Estimated by a model fitted to DFT

{"compound": "monoclinic HfO₂", "system": "calcium-phosphorus pair (Ca_Hf–P_Hf)", "method": "ML-HSE06 hybrid DFT", "binding energy E_b for (Ca_Hf-P_Hf)′′′′′ from Ca_Hf′′ + P_Hf′′′ (> 0 is attractive) [eV]": -0.79}